| Compound | Space group | System | Functional | Remark | Result |
|---|---|---|---|---|---|
| monoclinic La₄AgAl | P2₁/m, monoclinic | - | ML-DFT-r2SCAN | - | imaginary part of the dielectric constant due to interband transitions at 1 eV 45 |
| CuCdHg2S4 | I-42m | - | ML-DFT-r2SCAN | - | max. phonon frequency 307 cm^-1 |
| cubic AlMgIrSn | F4̄3m, cubic | - | ML-DFT-HSE06 | - | predicted SOC-corrected band gap 0.1 eV |
| tetragonal ordered CuGa₀.₅Al₀.₅Se₂ | I4̄2m, tetragonal | manganese dopant on a gallium site (Mn_Ga), at the chemical potential limit most favorable to the defect | ML-r2SCAN with HSE06 band edges | further charges may be stable | E_f(q = -1, EF = E_VBM) 0.8 eV |
| Pm-3m MgAg(110) on Cmc21 Mg2AsN3(100) | - | - | ML-r2SCAN+rVV10 with HSE06 band edges | this method failed a lab check | hole injection barrier 2.3 eV |
| InTa3(PO4)6 | R3 | - | ML-DFT-HSE06 | - | reflectivity below the band gap 0.067 |
| hexagonal ZrNb₂Fe₆Rh₃ | P6̄2m, hexagonal | - | ML-DFT-r2SCAN | - | cell volume per atom 14 Å³ per atom |
| tetragonal UPu₄Te₁₀ | I4/m, tetragonal | - | ML-DFT-r2SCAN | - | density 8.5 g/cm3 |
| tetragonal Mg₃Pt₁₂Cu | P4/mmm, tetragonal | - | ML-DFT-r2SCAN | - | reflectivity for light of wavelength 633 nm 69 % |
| P63mc MoN(10-10) on P21212 Pd7Se4(100) | - | - | ML-r2SCAN+rVV10 | - | work function difference (MoN minus Pd₇Se₄) -0.6 eV |
| monoclinic K₂TlYO₄ | P2/m, monoclinic | - | ML-r2SCAN shifted to the HSE06 gap | - | RI at 589 nm 2.0 |
| hexagonal La₇Ni₃Ge₉Rh₃S | P6₃/mmc, hexagonal | - | ML-DFT-r2SCAN | - | density 7.4 g/cm3 |
| tetragonal Ti₂AgZn₃ | P4/mmm, tetragonal | - | ML-DFT-r2SCAN | - | product of bulk resistivity and mean free path (ρ0λ) along the optimal axis 12 ×10⁻¹⁶ Ω m² |
| monoclinic Pb₅Cd₃S₈ | P2/c, monoclinic | - | ML-r2SCAN+rVV10 shifted to the HSE06 gap | - | refractive index extrapolated to infinite wavelength 3.2 |
| tetragonal NpF₄Cl | I4/m, tetragonal | - | ML-r2SCAN+rVV10 | - | hole effective mass along the c axis 6 mₑ |
| hexagonal La₆CuSn₂ | P6̄2m, hexagonal | - | ML-DFT-r2SCAN | - | elastic modulus c11 66 GPa |